Compound, Symmetry, Case, Functional, Remark, Result
Fr2MoO2Se2, P2_1/c, -, ML-hybrid DFT (HSE06), -, high-frequency dielectric constant 3.55
P63/mmc Hf(10-11) on P63mc InN(0001)A, -, -, ML-r2SCAN+rVV10 with HSE06 band edges, this method failed a lab check, electron injection barrier -0.68 eV
Hf5Ga3 on diamond(110), -, -, ML-DFT (r2SCAN), -, interfacial energy σ 3.19 J m-2
SrBiMnAlO6, R3, -, ML-r2SCAN+U, -, valence-band hole effective mass 2.65 m_0
AlP(111)B/MgBr2(0001) heterostructure, -, -, ML-r2SCAN+rVV10 with HSE06 band edges, -, VBO (film − the substrate) 3.13 eV
NiAu2ZrO4, C2/c, -, ML-DFT (r2SCAN), -, ε(0) 15.0
PAlPtO6, P-31c, at 300 K, ML-DFT (r2SCAN), -, isotope-pure lattice thermal conductivity (LTC) 31.7 W/(m K)
GaAsSb (Sb fraction 0.6875)/InGaP (In fraction 0.8125) (substrate: GaAs(001)), -, -, ML-HSE06 with spin–orbit coupling, this method failed a lab check, CBO (second layer − the first layer) -0.25 eV
TiN(001) on Ti-ended Ti5Si3(10−11) (Mn5Si3 structure), -, -, ML-r2SCAN+rVV10, this method failed a lab check, reversible work per unit area to separate the interface into two free surfaces 2.15 J m-2
ordered Zr0.75Ti0.25N, P-3m1, -, ML-DFT (r2SCAN), -, r2SCAN plasma frequency 3.81 eV
Ca2Y2Si3Ge3Ru12, Pm, -, ML-DFT (r2SCAN), -, predicted E_gap 0.00 eV
Sn2BiAu3S6O4, P-1, -, ML-DFT (r2SCAN), -, ε(0) 18.6
Ca3Al4O9, P-1, -, ML-DFT (r2SCAN), -, valence-band hole effective mass 11.3 m_0
lithium indate (LiInO2), R-3m, "v_Li^× center, at the Li-rich extreme", ML-DFT (r2SCAN), -, defect formation energy 4.85 eV
Li2Zn6Al15TaO32, R-3m, -, "ML-r2SCAN, quasi-harmonic to first order", -, αV/3 at 300 K (r2SCAN) 5.8 10⁻⁶/K
AlTlGa2I4Cl, Ibam, -, ML-hybrid DFT (HSE06), -, predicted E_gap 2.41 eV
a-SiAs8Te, -, -, ML-r2SCAN+D3, a learned potential made the glass, predicted bandgap energy with band tails omitted 1.29 eV
KBaYSi2O7, P2_1/c, "Zn_Y center, optimal growth conditions for forming the defect", ML-r2SCAN with HSE06 band edges, further charges may be stable, defect formation enthalpy with the Fermi energy at midgap 0.10 eV
InP/MgSTe (Te fraction 0.4375) (substrate: GaAs0.3125Sb0.6875(110)), -, -, ML-HSE06 with spin–orbit coupling, this method failed a lab check, CBO (second layer − the first layer) 1.09 eV
Cs3Pb2PaTe6, C2/m, "Pb vacancy, in the growth that favours it most", ML-r2SCAN with HSE06 band edges, further charges may be stable, defect formation enthalpy with the Fermi energy at midgap 0.51 eV
ZnGaBS4 (110) surface, I-4, -, ML-r2SCAN+rVV10, -, VBM depth below vacuum 6.41 eV
Al(111) on W2C(101) (ζ-Fe2N structure), -, -, ML-r2SCAN+rVV10, this method failed a lab check, reversible work per unit area to separate the interface into two free surfaces 3.41 J m-2
AlGaP (Al fraction 0.6875)/AlAs (substrate: InP(001)), -, -, ML-HSE06 with spin–orbit coupling, this method failed a lab check, CBO (second layer − the first layer) 0.28 eV
amorphous Si51Ta37Al12 oxide, -, -, ML-DFT (r2SCAN), a learned potential made the glass, formation energy per atom -2.94 eV atom⁻¹